Output of a DFT surrogate for possibly hypothetical materials (not calculations):

formula & symmetry & theory & estimated electronic band gap [eV] \\
\hline
C$_{18}$H$_{17}$Cl$_2$NiO$_5$ & P1, triclinic & ML-HSE06 & 3.21 \\